These calculated values have been blurred a little, so none is exact.

Here the segregation energy (from the interior of In0.5Al0.5As) for Sn in place of Al, Ga or In at the interface of In0.5Al0.5As on In0.5Ga0.5As(001) (1.44×10¹⁴ per cm²) is given by approximate r²SCAN as about -0.1 eV.
With approximate r2SCAN+rVV10, the work of separation for the Ag(001)–Si-ended V3Si(111) interface is 2.3 J/m².
For a system consisting of an aluminum atom occupying a tin lattice site neighboring an antimony atom occupying a tin lattice site (Al_Sn–Sb_Sn) in rutile tin dioxide, the approximate PBE0 binding energy (positive if they attract) (Al_Sn(-1) + Sb_Sn(+1) → Al_Sn–Sb_Sn(0)) is 0.42 eV.
The unrelaxed work of separation for the crystalline Ti3NbC4/Al2O3 interface (remark: a learned potential made the glass), according to approximate r²SCAN, is 1.43 J/m².
For a carbon atom occupying an oxygen lattice site neighboring a titanium atom occupying a zirconium lattice site (C_O–Ti_Zr) in monoclinic zirconium dioxide, the metastable transition level above valence band (+5/+4) at the approximate r²SCAN level of theory is about 0.75 eV.
The entry for LaOBr/PtSTe bilayer records the approximate r2SCAN+rVV10 with HSE06 band edges electron barrier from the lower sheet into the upper as 0.9 eV.
System: Bi_Ge or Bi_Si at the Ge/Si0.25Ge0.75(001) heterointerface (1.59·10¹⁴ at./cm²) (remark: the alloy is an ordered stand-in); functional: approximate r²SCAN; segregation energy (from the interior of Ge): 0.00 eV.
For an indium atom occupying a zinc lattice site neighboring a tin atom occupying a zinc lattice site (In_Zn–Sn_Zn) in zinc oxide, the approximate HSE transition level above valence band (+2/+1) is 1.85 eV.
The binding energy (positive if they attract) (Si_As(-1) + Si_B(+1) → Si_As–Si_B(0)) for a silicon atom occupying an arsenic lattice site neighboring a silicon atom occupying a boron lattice site (Si_As–Si_B) in cubic boron arsenide (F-43m, No. 216), according to approximate HSE, is about 0.76 eV.
For reference, the approximate HSE06 + SOC hole barrier from the first layer into the second for MgSe/CdS0.8125Te0.1875 on InP(110) is -0.62 eV.
Note on gold diffusing interstitially in aluminum nitride (1+ charge state): migration barrier (within the (0 0 1) plane) with approximate r²SCAN is about 1.52 eV.
Method: approximate HSE; property: partition energy (inside In0.5Al0.5P less inside In0.5Ga0.5P); structure: an interfacial Mn impurity occupying the Al, Ga or In site in the In0.5Al0.5P-on-In0.5Ga0.5P(001) heterostructure (1.55·10¹⁴ at./cm²); value: 0.13 eV.
Using approximate HSE, we find that the metastable transition level below conduction band (+3/+2) for Ta on Sn's site next to a vacancy of O in rutile SnO2 (P42/mnm) is -0.05 eV.
Evaluating the binding energy (positive if they attract) (Hf_La(+1) + N_O(+5) → Hf_La–N_O(+6)) for Hf on La's site next to N on O's site in hexagonal La2O3 (P-3m1) (remark: the host may rearrange around Hf_La–N_O(+6); Hf_La–N_O(+6) may not be converged; the host may rearrange around N_O(+5); N_O(+5) may not be converged) with approximate PBE0 gives 0.56 eV.
Turning to AlF3(0001) grown on hexagonal MoTe2(0001), the approximate r2SCAN+rVV10 with HSE06 band edges valence offset (film less substrate) amounts to about -9.6 eV.
According to approximate HSE06 + SOC, the segregation energy from the bulk for Ga for Ge in plane 3 (site 4, with 2 Ge and 2 Si as neighbours) at a contact of amorphous Ti0.50(Si,Ge)0.50 on Si0.5Ge0.5, sample 1 equals -0.82 eV.
